Surrogate-model predictions

Q: What does ML-r2SCAN+rVV10 give for Fd-3m ZrW2(100) on Fm-3m Ir(100)?
A: The work of interfacial separation is 6.7 J/m^2.

Q: What does ML-r2SCAN+rVV10 give for L12 NbRh₃ (100)/NaTl-type LiGa (100)?
A: The work of interfacial separation is 3.5 J/m^2.

Task: estimate the ML-r2SCAN+rVV10 result for orthorhombic SrSi₆N₈ (100)/tetragonal SnO₂ (100).
Answer: work of interfacial separation 3.3 J/m^2

Task: estimate the ML-r2SCAN+rVV10 result for orthorhombic RuB₂ (110)/cubic LaS (100).
Answer: work of interfacial separation 1.9 J/m^2

Task: estimate the ML-r2SCAN+rVV10 result for Pm-3m TbHg(110) on Fd-3m Ge(100) (remark: this method failed a lab check: work of separation).
Answer: work of interfacial separation 2.1 J/m^2

Q: What does ML-r2SCAN+rVV10 give for Fm-3m Cu(110) on Pa-3 MgTe2(110) (remark: this method failed a lab check: work of separation)?
A: The work of interfacial separation is 1.7 J/m^2.

Task: estimate the ML-r2SCAN+rVV10 result for Fd-3m YPt2(110) on Pm-3m LuMg(100).
Answer: work of interfacial separation 4.2 J/m^2

Q: What does ML-r2SCAN+rVV10 give for P21/c La2SiO5(100) on Fd-3m La2Hf2O7(110)?
A: The work of interfacial separation is 1 J/m^2.

Q: What does ML-r2SCAN+rVV10 give for α-Ti₂Se (010)/hexagonal Tm (0001)?
A: The work of interfacial separation is 3 J/m^2.

Task: estimate the ML-r2SCAN+rVV10 result for Cmcm ZrSi2(010) on I-42d CuAlS2(110) (remark: this method failed a lab check: work of separation).
Answer: work of interfacial separation 1.9 J/m^2

Q: What does ML-r2SCAN+rVV10 give for monoclinic TaTe₂ (20-1)/cubic SnTe (110) (remark: this method failed a lab check: work of separation)?
A: The work of interfacial separation is 0.4 J/m^2.

Q: What does ML-r2SCAN+rVV10 give for hexagonal Zr (0001)/hexagonal Zr₅Al₃C (10-10)?
A: The work of interfacial separation is 3.3 J/m^2.

Task: estimate the ML-r2SCAN+rVV10 result for tetragonal TaO₂ (100)/hexagonal BaAgSb (0001) (remark: this method failed a lab check: work of separation).
Answer: work of interfacial separation 0.8 J/m^2

Task: estimate the ML-r2SCAN+rVV10 result for Pmmn TaNi3(010) on F-43m GaN(110) (remark: this method failed a lab check: work of separation).
Answer: work of interfacial separation 3.5 J/m^2

Q: What does ML-r2SCAN+rVV10 give for Nb(110) on IrSi(011) (MnP structure) (remark: this method has passed no lab check, and failed one on pairs that react)?
A: The work of separation (WoS) is 4.2 J/m^2.

Q: What does ML-r2SCAN+rVV10 give for orthorhombic Y₄C₅ (100)/tetragonal TiGa₃ (101)?
A: The work of interfacial separation is 1.6 J/m^2.

Task: estimate the ML-r2SCAN+rVV10 result for α-MoGe₂ (001)/tetragonal HfO₂ (101) (remark: this method failed a lab check: work of separation).
Answer: work of interfacial separation 1.8 J/m^2

Q: What does ML-r2SCAN+rVV10 give for tetragonal Hf₂Si (211)/cubic LaS (100)?
A: The work of interfacial separation is 1.6 J/m^2.

Q: What does ML-r2SCAN+rVV10 give for β-Mo₂N (001)/cubic LaPd₃ (110)?
A: The work of interfacial separation is 3 J/m^2.

Task: estimate the ML-r2SCAN+rVV10 result for R-3m Pt3Te4(0001) on F-43m BAs(111)A (remark: this method failed a lab check: work of separation).
Answer: work of interfacial separation 0.4 J/m^2

Task: estimate the ML-r2SCAN+rVV10 result for Fd-3m YIr2(100) on P63/mmc Nb2AlC(0001).
Answer: work of interfacial separation 4.8 J/m^2

Task: estimate the ML-r2SCAN+rVV10 result for Fm-3m Rb2Te(110) on P21/m TiS3(10-1).
Answer: work of interfacial separation 0.4 J/m^2

Q: What does ML-r2SCAN+rVV10 give for trigonal Zr₅Te₆ (10-11)/β-PbF₂ (110) (remark: this method failed a lab check: work of separation)?
A: The work of interfacial separation is 0.6 J/m^2.

Task: estimate the ML-r2SCAN+rVV10 result for hexagonal WC (11-20)/cubic TmAu (111).
Answer: work of interfacial separation 3.4 J/m^2